At the ML-r2SCAN meta-GGA level, Ta$_{2}$BaK$_{2}$O$_{7}$ [I4/mmm, #139] shows a C66 of 83.3 GPa.

At the ML-r2SCAN meta-GGA level, Ru$_{2}$CaGe [Pnma, #62] shows a VLT (10 nm film) of 21.7 %.

According to ML-r2SCAN meta-GGA, CaIr$_{2}$RhMg$_{2}$Y$_{3}$ [Amm2, #38] has a Poisson's ratio σ of 0.322.

At the ML-r2SCAN meta-GGA level, Ni$_{2}$Cu$_{3}$Ga$_{10}$La$_{2}$ [P3m1, #156] shows a magnetic energy difference ΔE = E$_{other}$ − E$_{FM}$ (lowest-energy other order) of -1 meV per magnetic atom.

According to ML-r2SCAN meta-GGA, Ga$_{2}$BaGe [Pnma, #62] has a formation energy per atom including spin-orbit coupling of -0.51 eV per atom.

According to ML-r2SCAN+rVV10, amorphous In62As21Al17 oxide (remark: a learned potential made the glass) has an average number of nearest neighbors per cation of 5.25.

According to ML-r2SCAN meta-GGA, Zr3GaMo12N8 [Cm] has a mean atomic volume of 12.4 A^3/atom.

According to ML-r2SCAN meta-GGA, PdCuKO$_{2}$ [Imma, #74] has a band-gap shift per unit pressure of 14 meV/GPa.

At the ML-r2SCAN meta-GGA level, Eu6CdFe2Sn3S12 [I-4] shows an electron effective mass m$_{n}$* (density of states) of 3.4 m_e.

According to ML-r2SCAN+rVV10, Bi$_{2}$SnPtRh$_{2}$ [P6$_{3}$/mmc, #194] has a product of resistivity and mean free path of 14.0 ×10⁻¹⁶ Ω m².

According to ML-HSEsol, Cu₂ScTaO₆ [P3̄1c] has a D$_{calc}$ of 6.69 g/cm³.

At the ML-r2SCAN+U level, MgFeSnV$_{3}$O$_{12}$ [R3c, #161] shows a frequency of the uppermost LO branch as q → 0 of 1027 cm-1.